A fitted model's guesses for materials that may not exist.

[ML-DFT (r2SCAN)] TmAu2 (space group P63/mmc): volume = 20.1 Å³ per atom
[ML-r2SCAN shifted to the HSE06 gap] LiLaGeS4 (space group P4/nmm): birefringence at long wavelengths = 0.049
[ML-hybrid DFT (HSE06)] SrHfH2Cl8 (space group P-1): estimated least direct gap = 5.28 eV
[ML-DFT (r2SCAN)] Al2Ga3Cu10Ag5 (space group Pmmn): reflectance (633 nm) = 74.3 %
[ML-r2SCAN+rVV10] CsLiZrS3 (space group Cmcm), at 300 K: frequency below which heat is carried (50%) = 62.1 cm-1
[ML-DFT (r2SCAN)] double perovskite La2ZnTiO6: highest polar longitudinal frequency = 676 cm-1
[ML-DFT (r2SCAN)] Sr3Ag4Al4 (space group I-43m): colour CIELAB (L*) = 81.5
[ML-hybrid DFT (HSE06)] SrYAgTe2Se (space group Cmcm): birefringence = 0.092
[ML-DFT (r2SCAN)] Zr4SnSe5 (space group C2/m), neutral V_Se, Se-rich: change of net moment = 0.00 μB
[ML-DFT (r2SCAN)] Mg4Zn2Cd5 (space group P2/m): reflectance (dip in reflectance) = 80.1 %
[ML-DFT (r2SCAN)] MgRhIr (space group P63/mmc): lowest plasmon = 14.4 eV
[ML-r2SCAN+rVV10] amorphous yttrium hafnium oxynitride (Hf/(Y+Hf) = 0.29, N/(N+O) = 0.4) (remark: a learned potential made the glass): mean bond length = 2.256 Å